At the ML-r2SCAN level, Au2MnSn (C2) shows an elastic shear modulus of 19.1 GPa.